However they are worded, all statements below give machine-learned estimates of the named method's results, not calculations or measurements. Some random noise has been added.

For a substitutional Ag dopant next to interstitial Co (Ag_{Ge}–Co_{i}) in Ge, the binding energy (positive if they attract) (between neutral defects) expected from ML-estimated HSE06 is about 1.2 eV.
[ML-estimated r2SCAN+rVV10] The interfacial work of separation (both surfaces relaxed, impurity retained by the one that binds it more strongly) for a layer of Ni (111) on a substrate of baddeleyite-type ZrO2 (001) with 6.2 O atoms per square nanometre sandwiched between them (remark: this method failed a lab check: a work of adhesion's change between two substrates) is 1.42 J/m².
[ML-estimated HSE06] The binding energy (positive if they attract) (between neutral defects) for the (Fe_i–N_As) defect complex in zinc-blende boron monoarsenide is about 2.2 eV.
We consider P on the Si sublattice at the boundary between Si (110) and a film of Ir (remark: an idealized interface), for which the ML-estimated r²SCAN segregation energy (final minus initial energy as the dopant leaves the semiconductor interior for the best interface site) is -1.4 eV.
ML-estimated r2SCAN+rVV10 puts the work of separation for a film of Rh (001) on ZnGa2O4 (001) with 2.9 atoms of H per square nanometre at the interface (remark: this method failed a lab check: a work of adhesion's change between two substrates) at about 1.4 J/m².
In this work, the relaxed work of separation (cost per unit area of detaching the film, with the impurity on the more favourable face) for the Mo (110)/Y2O3 (110) interface after the addition of O impurities at 6.3e14 cm⁻² (remark: this method failed a lab check: a work of adhesion's change between two substrates) at the ML-estimated r2SCAN+rVV10 level is 1.27 J/m².
Result for Li on the W sublattice and a single S atom replacing Se on neighbouring sites in 1L-WSe2 (remark: all defects neutral), ML-estimated HSE06 level, defect-pair binding energy: 0.4 eV.
Evaluating the total neutral-cluster binding energy for the P3AsV complex in Ge with ML-estimated HSE06 gives about 6.1 eV.
Within ML-estimated HSE06, the binding energy Eb (energy cost of separating the pair) for neutral defects for C substituting for O adjacent to interstitial Al in corundum (alumina) comes to about 7.2 eV.
In ML-estimated HSE06, the sequential binding energy (energy with which the preformed neutral cluster holds one further neutral interstitial) associated with a single Cl interstitial attached to a complex of one vacancy and four Be on adjoining lattice sites in diamond cubic Si (Fd-3m) is 5.7 eV.
Checked the ML-estimated r²SCAN relaxed film-substrate work of separation for CuAu (101) deposited over N at 0.56 monolayer coverage on B-terminated NbB2 (0001) (remark: not checked against measurements) and got 0.1 J/m².
Q: What is the ML-estimated r²SCAN interfacial segregation energy for the Cl_i defect at the buried interface of a-Hf0.5Zr0.5O1.45N0.36-covered Si (100) (remark: an idealized interface; a learned potential made the glass)? A: -3.4 eV.
